Estimates, from a fitted model

YLa3O6 (RT): ML-estimated band gap = 5.18 eV
Zn0.94Cd0.06O (#186) (RT): ML-estimated band gap = 2.84 eV
Cs3Sb0.69Bi1.31Cl9 (RT): ML-estimated band gap = 3.22 eV
CdHfLi2S4 (RT): ML-estimated band gap = 3.25 eV